Machine-learning estimates, not calculations

wurtzite GaN, potassium on the gallium site next to an oxygen atom at an interstitial site by ML-estimated HSE06 => Fermi-level-dependent binding energy at the valence band's top 1.24 eV
monoclinic ZrO2, one C atom in place of a host O atom as a nearest neighbour of Se on the O sublattice by ML-HSE06 => complex binding energy, C_O(0) + Se_O(0) → C_O–Se_O(0) 1.3 eV
bulk hexagonal BN, Si in place of one B atom beside a N_B substitution by ML-predicted HSE06 => pair binding energy (N_B(0) + Si_B(0) → N_B–Si_B(0)) 1.08 eV
wurtzite ZnO, iron substituting for zinc paired with a chlorine interstitial by surrogate HSE06 => binding energy (positive if they attract) (Fe_Zn(0) + Cl_i(+1) → Fe_Zn–Cl_i(+1)) 0.38 eV